Estimates for ideal, clean interfaces

Task: estimate the surrogate r2SCAN+rVV10 result for P63/m Ti3Se4(11-20) on I4/mmm Pt2Si(100).
Answer: interfacial work of separation 1 J/m²

Task: estimate the surrogate r2SCAN+rVV10 result for B2 TiTc (110) on top of trigonal Ti3O (0001).
Answer: interfacial work of separation 4.9 J/m²

Task: estimate the surrogate r2SCAN+rVV10 result for α-Pt2Si (101) on top of orthorhombic Au2O3 (010) (remark: this method failed a lab check: work of separation).
Answer: interfacial work of separation 2.3 J/m²

Task: estimate the surrogate r2SCAN+rVV10 result for Nb (110) in contact with NiSi (111) (remark: this method has passed no lab check, and failed one on pairs that react).
Answer: interfacial work of separation 4.2 J/m²

Task: estimate the surrogate r2SCAN+rVV10 result for cubic LaRh2 (110) on top of hexagonal TaSi2 (10-10).
Answer: interfacial work of separation 4.3 J/m²

Task: estimate the surrogate r2SCAN+rVV10 result for Ag(001) on HfO2(100) (polar orthorhombic hafnia structure) (remark: this method failed a lab check: a work of adhesion's change between two substrates).
Answer: interfacial work of separation 0.7 J/m²

Task: estimate the surrogate r2SCAN+rVV10 result for cubic Na2Se (111) on top of trigonal MgI2 (0001).
Answer: interfacial work of separation 0.2 J/m²

Q: What does surrogate r2SCAN+rVV10 give for Mg (0001) in contact with MgF2 (100) (remark: this method failed a lab check: a work of adhesion's change between two substrates)?
A: The interfacial work of separation is 0.3 J/m².

Task: estimate the surrogate r2SCAN+rVV10 result for cubic MgPd (111) on top of hexagonal PtSn (10-11).
Answer: interfacial work of separation 2.7 J/m²

Task: estimate the surrogate r2SCAN+rVV10 result for Fm-3m Co2FeAl(111) on Pm-3m Ti3AlN(111).
Answer: interfacial work of separation 4.7 J/m²

Task: estimate the surrogate r2SCAN+rVV10 result for chalcopyrite CaGeN2 (100) on top of orthorhombic BaI2 (101).
Answer: interfacial work of separation 1 J/m²

Task: estimate the surrogate r2SCAN+rVV10 result for Cmcm ZrSi2(001) on Fm-3m Pd(111).
Answer: interfacial work of separation 4.2 J/m²